These calculated values have been blurred a little, so none is exact.

Q: What is the approximate r2SCAN meta-GGA highest transition-state energy among solute hops for migration of the Ge_Ni–V_Ni pair in fcc Ni? A: about 0.89 eV.
The predicted ideal work of separation for F-43m NiMnSb(110) covered by Fm-3m YB12(110), using approximate r2SCAN+rVV10, is 2.86 J/m^2.
Q: What is the approximate r2SCAN with HSE06 band edges Schottky barrier Φp for Mg3Nb on amorphous Al2O3 (remark: a learned potential made the glass; doubtful)? A: 5.33 eV.
Result for S migration by the vacancy mechanism in SiC (P63mc, 4H, on Si's site, paired with a vacancy of Si, charge +1, unpaired electrons: 1), approximate r2SCAN meta-GGA level, barrier to migration along the (0 0 1) plane: about 5.91 eV.
The short answer is that the approximate PBE0 (-1/-2) defect level above the top of the valence band for a complex of La substituting for Al and Zr substituting for Al (La_Al–Zr_Al) in corundum (Al2O3) (remark: some electrons of La_Al–Zr_Al(-2) may be the host's own) is 7.81 eV.
The approximate HSE06 hybrid DFT number for the pair binding energy (EF at midgap, positive means attraction) of a complex of an As substitutional and a B substitutional (As_Si–B_Si) in Si-I is 0.47 eV.
The value we adopt for the approximate HSE06 hybrid DFT pair binding energy (neutral pair from neutral constituents, positive means attraction) of Cl on C's site next to interstitial O in 4H-SiC (P63mc) is about 3.22 eV.
Approximate r2SCAN+rVV10 with HSE06 band edges puts the conduction band step from the bottom layer to the top layer for GaGeTe on ZrNCl at about 0.83 eV.
Entry for α-FeSi2 on Si(001), with segregated Te (remark: this method failed its lab check): approximate r2SCAN with HSE06 band edges Schottky barrier Φp = 0.47 eV.
Note on the interface between In0.5Al0.5P and the In0.5Ga0.5P(001) substrate: conduction band step from In0.5Ga0.5P to In0.5Al0.5P with approximate HSE06 hybrid DFT is about 0.20 eV.
Property: (+2/+1) defect level above the top of the valence band; system: S on O's site next to S on O's site in α-quartz SiO2 (P3221); approximate r2SCAN meta-GGA value: 0.62 eV.
For a system consisting of a complex of Sn substituting for In and the Zn vacancy (Sn_In–V_Zn) in ZnGaInO4 (P2/m, No. 10, ordered mixed crystal) (remark: Sn_In–v_Zn can rearrange into a lower defect; the host may rearrange around v_Zn(0)), the approximate HSE06 hybrid DFT pair binding energy (neutral pair from neutral constituents, positive means attraction) is 2.12 eV.
The value we adopt for the approximate r2SCAN (Ansatz, on a learned potential's structure, mesh ang: 32) energy of segregation per defect of the Ru (10-13) grain boundary with C at interstitial site 1 is -1.2 eV.
Applied to B substituting for Al or Ga at the AlN/GaN(0001) interface (2.85·10¹⁴ at./cm²), approximate HSE06 hybrid DFT gives the impurity transfer energy from bulk GaN to bulk AlN as about 0.11 eV.
In approximate r2SCAN (VASP, relaxed), the electron barrier height shift associated with the Sb-doped a-Ti0.33(Si,Ge)0.67/Si0.5Ge0.5 interface (sample 1, dopant on Si site 13 of the film, next to 4 Ti, 1 Ge and 2 Si) is about -0.2 eV.
